These calculated values have been blurred a little, so none is exact.

Based on approximate HSE06, the transition level ε(-2/+1) measured down from the CBM for a V_Ga-Si_Ga pair in indium gallium zinc oxide (No. 10, an ordered alloy) (remark: the host may rearrange around Si_Ga–v_Ga(+1); Si_Ga–v_Ga can rearrange into a lower defect) is estimated at about 1.99 eV.
Going by approximate HSE06, the transition level ε(0/+2) measured down from the CBM for a H_i-H_i pair in tetragonal stannous oxide should be about 0.03 eV.
Modelling a V_Zn-V_Zn pair in indium gallium zinc oxide (No. 10, an ordered alloy) (remark: v_Zn–v_Zn(-4) may not be converged; v_Zn–v_Zn can rearrange into a lower defect) with approximate HSE06, one finds that the transition level ε(-4/-3) measured down from the CBM is about 0.72 eV.
With exchange and correlation described by approximate HSE06, the transition level ε(-3/-2) measured down from the CBM for a V_Al-C_As pair in aluminium arsenide (remark: C_As–v_Al can rearrange into a lower defect) is about 1.34 eV.
Going by approximate HSE06, the transition level ε(-1/0) measured down from the CBM for Zn on Al's site next to Zn on Al's site in wurtzite AlN (P63mc) should be 5.49 eV.
Approximate HSE06 | an Y_Zr-N_O pair in monoclinic zirconium oxide (No. 14) | transition level ε(-2/+1) measured down from the CBM | 3.1 eV
The value we adopt for the approximate HSE06 transition level ε(0/+1) measured down from the CBM of the Al_La defect in hexagonal lanthanum(III) oxide (No. 164) is 5.07 eV.
The approximate HSE06 value of the transition level ε(-1/+1) measured down from the CBM for C on Si's site next to P on Si's site in 4H-SiC (P63mc) is 0.3 eV.
Note that the approximate HSE06 transition level ε(-1/0) measured down from the CBM for C on Si's site next to O on N's site in beta-Si3N4 (P63/m) is 2.23 eV.
Within the approximate HSE06 approximation, the transition level ε(-1/0) measured down from the CBM for an In_Sn-In_Sn pair in rutile stannic oxide takes the value 2.11 eV.
[approximate HSE06] The transition level ε(-4/-2) measured down from the CBM for Ca on Zr's site next to Mg on Zr's site in monoclinic ZrO2 (P21/c) (remark: the host may rearrange around Ca_Zr–Mg_Zr(-2)) is about 3.4 eV.
At the approximate HSE06 level, the transition level ε(-2/-1) measured down from the CBM for a vacancy of Mo next to interstitial H in 2H-MoS2 (P63/mmc) is 0.78 eV.
The value we adopt for the approximate HSE06 transition level ε(+4/+5) measured down from the CBM of an Y_La-N_O pair in A-type lanthanum(III) oxide (remark: the host may rearrange around N_O–Y_La(+5); N_O–Y_La(+5) may not be converged; the host may rearrange around N_O–Y_La(+4)) is about 4.3 eV.
The approximate HSE06 result for the transition level ε(-1/0) measured down from the CBM of a V_O-V_O pair in C-type scandium(III) oxide is 0.1 eV.
